(001)-oriented Fe₆H₄C₃N₃ surface (space group P-4m2) by ML-r²SCAN => work function φ 3.6 eV
(010)-oriented AuPd₃Mn surface (space group C2/c) by ML-r²SCAN => work function φ 4.8 eV
Hf6Co5 (space group P3), (11-21) surface by ML-r²SCAN => work function φ 3.9 eV
Cu (space group I41/a), (114) surface by ML-r²SCAN => work function φ 4.7 eV
SeIr2 (space group P63/mmc), (0001) surface by ML-LDA => work function φ 5.4 eV
Nb4MnSb2 (space group I4/mcm), (110) surface by ML-r²SCAN => work function φ 4.7 eV
(110)-oriented PdAlZr₆C₃ surface (space group P1) by ML-r2SCAN+rVV10 => work function φ 3.5 eV
(011)-oriented V₅Ba₃Si₁₀ surface (space group Pnnm) by ML-r²SCAN => work function φ 3.3 eV
(0001)-oriented ScMgLa₆Se₄ surface (space group P-3m1) by ML-r2SCAN+rVV10 => work function φ 3.3 eV
La2Cu2Al (space group C2/c), (001) surface by ML-r²SCAN => work function φ 2.8 eV
(0001)-oriented BeRu₇Ti₆ surface (space group R-3) by ML-r2SCAN+rVV10 => work function φ 4.4 eV
(10-12)-oriented PtRb₅As₂ surface (space group P6₃/mmc) by ML-r2SCAN+rVV10 => work function φ 2.0 eV